Surrogate-model predictions

Formula; Symmetry; System; Functional; Result
theta-alumina; -; Ti on the Al site paired with Zr on the Al site (Ti_Al–Zr_Al); surrogate HSE; binding energy (positive if they attract) (Ti_Al(0) + Zr_Al(0) → Ti_Al–Zr_Al(0)) 0.75 eV
4H-silicon carbide; P6_3mc; P on the Si site paired with the Si vacancy (P_Si–V_Si); ML-HSE; binding energy (positive if they attract) (Fermi level at the conduction band's bottom) 1.92 eV
beta-Si3N4; P63/m; Nb on Si's site next to O on N's site; ML-predicted HSE; binding energy (positive if they attract) (between neutral defects) 1.75 eV
monoclinic HZO; Pc; Sr on the Hf site paired with W on the Hf site (Sr_Hf–W_Hf), ordered alloy phase; surrogate HSE; binding energy (positive if they attract) (Sr_Hf(-2) + W_Hf(+1) → Sr_Hf–W_Hf(-1)) 0.55 eV
β-gallium oxide; C2/m; Ba on the Ga site paired with Mn on the Ga site (Ba_Ga–Mn_Ga); estimated HSE; binding energy (positive if they attract) (Ba_Ga(-1) + Mn_Ga(+1) → Ba_Ga–Mn_Ga(0)) 0.69 eV
monoclinic hafnium oxide; P2_1/c; As on the Hf site paired with interstitial Cu (As_Hf–Cu_i); ML-predicted HSE; binding energy (positive if they attract) (As_Hf(-1) + Cu_i(+1) → As_Hf–Cu_i(0)) 1.05 eV
tetragonal SrTiO3; I4/mcm; Hf on Ti's site next to W on Ti's site; surrogate HSE; binding energy (positive if they attract) (Hf_Ti(0) + W_Ti(+1) → Hf_Ti–W_Ti(+1)) -0.1 eV
alpha-quartz SiO2; P3221; interstitial Cr next to interstitial Na; surrogate HSE; binding energy (positive if they attract) (Cr_i(+1) + Na_i(+1) → Cr_i–Na_i(+2)) -0.94 eV